{"formula": "amorphous Ge45Si14S41", "xc": "an ML model of a learned potential", "density [g/cm³]": 3.18}
{"formula": "non-crystalline Te-Si-Ge (15 at.% Si and 7 at.% Ge, balance Te)", "xc": "an ML model of a learned potential", "density [g/cm³]": 4.96}
{"formula": "non-crystalline Al20.7Si17.4Sr3.3O37.5N21.1", "xc": "an ML model of a learned potential", "density [g/cm³]": 3.00}
{"formula": "amorphous Ge30Si8Sb5Te57", "xc": "an ML model of a learned potential", "density [g/cm³]": 5.19}
{"formula": "non-crystalline aluminum yttrium silicon oxide (Al0.71Y0.18Si0.11O1.555)", "xc": "an ML model of a learned potential", "density [g/cm³]": 3.33}
{"formula": "non-crystalline (Si0.8Ti0.2)O2", "xc": "an ML model of a learned potential", "density [g/cm³]": 2.36}
{"formula": "amorphous Si32Mg27Al27Ta14 oxide", "xc": "an ML model of a learned potential", "density [g/cm³]": 3.57}
{"formula": "non-crystalline magnesium silicon aluminum oxide (Mg0.39Si0.35Al0.26O1.48)", "xc": "an ML model of a learned potential", "density [g/cm³]": 2.67}
{"formula": "non-crystalline Se-Ge-Si (21 at.% Ge and 7 at.% Si, balance Se)", "xc": "an ML model of a learned potential", "density [g/cm³]": 3.69}
{"formula": "non-crystalline Al29Si11.8O43.2N16", "xc": "an ML model of a learned potential", "density [g/cm³]": 2.87}
{"formula": "amorphous Si76La24 oxynitride with 10% N", "xc": "an ML model of a learned potential", "density [g/cm³]": 3.39}
{"formula": "non-crystalline As-Ge-Te (36 at.% Ge and 18 at.% Te, balance As)", "xc": "an ML model of a learned potential", "density [g/cm³]": 5.03}
{"formula": "non-crystalline Mg13.3Si13.3Ta7.5Al7.5O35N23.3", "xc": "an ML model of a learned potential", "density [g/cm³]": 4.23}
{"formula": "non-crystalline scandium silicon lanthanum oxide (Sc0.52Si0.35La0.13O1.675)", "xc": "an ML model of a learned potential", "density [g/cm³]": 3.75}
{"formula": "amorphous La41Ta21Mg22Si16 oxide", "xc": "an ML model of a learned potential", "density [g/cm³]": 5.76}
{"formula": "non-crystalline Si25.7Ta9O48.3N17", "xc": "an ML model of a learned potential", "density [g/cm³]": 3.90}